Estimated by a model fitted to DFT

surrogate r²SCAN+rVV10 gives the Fd-3m PrPt2(100)/R-3 La4Ti3O12(10-14) interface (remark: this method failed a lab check: work of separation) an interfacial work of separation of 2.29 J m⁻². surrogate r²SCAN+rVV10 predicts that the P4/mmm FePt(101)/Pm-3n W(111) interface has an interfacial work of separation of 4.75 J m⁻². surrogate r²SCAN+rVV10 gives the Fm-3m Al(110)/Pnma Bi2S3(100) interface (remark: this method failed a lab check: work of separation) an interfacial work of separation of 0.71 J m⁻². surrogate r²SCAN+rVV10 predicts that the interface between AgMg(110) and TaN-terminated Ta2N(11−21) (ε-Fe2N type) (remark: this method has passed no lab check, and failed one on pairs that react) has an interfacial work of separation of 2.31 J m⁻².